Estimated by a model fitted to DFT

polar orthorhombic hafnium dioxide (Pca2₁, No. 29), diffusion of interstitial Lu, +3 charge state | ML-predicted r2SCAN | migration barrier 2.47 eV
β-gallia (C2/m, No. 12), diffusion of the W_Ga-V_Ga complex, neutral | estimated HSE06 | migration barrier 3.06 eV
tetragonal zirconium oxide (P4₂/nmc, No. 137), diffusion of interstitial Cu, neutral | estimated r2SCAN | migration barrier 0.85 eV
zinc blende gallium(III) arsenide (F4̄3m, No. 216), diffusion of interstitial F, +1 charge state | ML-estimated r2SCAN | migration barrier 1.29 eV
zinc blende ZnTe (F4̄3m, No. 216), diffusion of the Sc_Zn-V_Zn complex, -1 charge state | ML-estimated r2SCAN | migration barrier 1.34 eV
orthorhombic yttrium trifluoride (Pnma, No. 62), diffusion of interstitial B, -1 charge state | ML-predicted r2SCAN | migration barrier 1.18 eV
4H-silicon carbide (P6₃mc, No. 186), diffusion of the Sn_C-V_C complex, -1 charge state | surrogate r2SCAN | migration barrier 4.17 eV
fluorite-type calcium fluoride (Fm3̄m, No. 225), diffusion of the Zr_Ca-V_Ca complex, -2 charge state | ML-predicted r2SCAN | migration barrier 2.43 eV
wurtzite beryllia (P6₃mc, No. 186), diffusion of interstitial Ta, +1 charge state | ML-estimated HSE06 | migration barrier 1.93 eV
α-quartz germanium oxide (P3₁21, No. 152), diffusion of interstitial Pd, +1 charge state | ML-estimated r2SCAN | migration barrier 0.38 eV
corundum aluminium oxide (R3̄c, No. 167), diffusion of interstitial N, +1 charge state | estimated HSE06 | migration barrier 2.34 eV
wurtzite gallium(III) nitride (P6₃mc, No. 186), diffusion of interstitial Br, +3 charge state | ML-estimated r2SCAN | migration barrier 1.42 eV
bixbyite yttrium(III) oxide (Ia3̄, No. 206), diffusion of interstitial Mn, +1 charge state | estimated r2SCAN | migration barrier 0.91 eV
zircon-type hafnium orthosilicate (I4₁/amd, No. 141), diffusion of the Ga_O-V_O complex, +1 charge state | ML-estimated r2SCAN | migration barrier 3.27 eV
anatase titania (I4₁/amd, No. 141), diffusion of interstitial F, +1 charge state | ML-HSE06 | migration barrier 2.02 eV
orthorhombic nickel monosilicide (Pnma, No. 62), diffusion of interstitial H | surrogate r2SCAN | migration barrier 0.57 eV